Q: What does ML-r²SCAN give for the (1 0 0) surface plane of Sn2CdS3 (Pnma, no. 62)?
A: The E_surf is 0.22 J/m².